formula & symmetry & case & theory & surface energy [J m-2] \\
\hline
rhombohedral Ge$_4$V$_3$(11$\bar{2}$0) slab & R$\bar{3}$m & - & ML-PBEsol & 1.5 \\
orthorhombic AsSc$_5$Se$_4$(010) slab & Immm & - & ML-r²SCAN & 0.5 \\
tetragonal FeMg$_3$W$_4$(103) slab & P4/mmm & - & ML-r²SCAN & 1.7 \\
monoclinic O$_2$SeZn$_3$(101) slab & Cc & - & ML-r²SCAN+rVV10 & 0.8 \\
Gd2SnO5 & C2/c & (001) surface & ML-r²SCAN & 1.2 \\
tetragonal Ag$_8$FeMn$_7$Pd$_3$Zn$_{21}$(101) slab & P4$_2$/mmc & - & ML-PBEsol & 1.5 \\
tetragonal Po$_4$Sc(211) slab & P4/mcc & - & ML-r²SCAN+rVV10 & 0.4 \\
Sr5Sn2Sb & I4/mcm & (100) surface & ML-r²SCAN+rVV10 & 0.7 \\
InPdGe2Te & C2221 & (130) surface & ML-r²SCAN+rVV10 & 0.7 \\
Sc7Ti4N12 & P-1 & (21-3) surface & ML-r²SCAN & 1.3 \\
monoclinic Nb$_2$O$_6$Sr(310) slab & C2/c & - & ML-r²SCAN+rVV10 & 1.0 \\
Fr2LiTaS4 & Fddd & (111) surface & ML-r²SCAN+rVV10 & 0.2 \\